ML-r2SCAN with HSE06 band edges gives Cr at the Ti position (CrTi) in Ba2Ti4O9F2 (space group C2/m) (remark: further charges may be stable) a (0/−1) level relative to the valence band maximum of 2.26 eV.
ML-r2SCAN+U predicts that Li3Fe(PO4)2 (space group C2/c) (remark: without LO-TO splitting) has a top zone-centre optical mode of 1144 cm^-1.
ML-r2SCAN+rVV10 with HSE06 band edges predicts that Fm-3m HfN(100) on P-3m1 SrZn2As2(10-11) (remark: this method failed a lab check) has a Schottky barrier Φn of 0.17 eV.
ML-r2SCAN+rVV10 predicts that a two-layer AlOBr slab (remark: this method failed a lab check) has a work of separation of 0.224 J/m2.
ML-r2SCAN and HSE06 predicts that ThSi2O6 (space group P3m1) has a static dielectric constant κ of 12.0.
ML-r²SCAN gives Mg5Zn4Ga (space group P4/mmm) a ħω_p of 8.57 eV.
ML-r²SCAN predicts that the Pd–Ir antisite pair in LaPdIrGa (space group F-43m) (charge: 0) has a formation energy of a pair of neighbouring anti-site defects of -0.23 eV.
ML-r2SCAN+rVV10 gives amorphous yttrium-silicon-boron-hydrogen (25 at.% Y, 11 at.% Si, 49 at.% B and 15 at.% H, mass density 1.543 g cm⁻³) (remark: a learned potential made the glass) a Young's modulus of 80 GPa.
ML-r²SCAN predicts that a (001)-oriented surface of KPd10Sn4 (space group P4/mmm) has a specific surface energy of 0.31 J/m2.
ML-r2SCAN+rVV10 predicts that BiNCl (space group C2/m) has a me* of 0.50 m₀.
ML-r²SCAN gives amorphous H50Si23C12N15 at 2.273 g/cm³ (remark: a learned potential made the glass) an εs of 6.51.
ML-r2SCAN+U+rVV10 predicts that Mg2AsBr6 (space group C2/m) has an estimated band-gap energy of 2.51 eV.
ML-r2SCAN, quasi-harmonic to first order predicts that La6Ni6As17 (space group I-43m) has a r²SCAN orientation-averaged coefficient of linear thermal expansion at room temperature of 10.5 ppm/°C.
ML-r2SCAN+U gives a (031)-oriented surface of Na2MnSi2O6 (space group Pnnm) an ionization potential (IP) of 4.43 eV.
ML-r2SCAN+rVV10 with HSE06 band edges gives single-layer BiOCl in contact with ZrSiSe (remark: this method failed a lab check) a Schottky barrier Φn of 0.22 eV.
ML-r²SCAN gives SrGaGeN3 (space group P2_1) an effective hole mass of 1.65 m₀.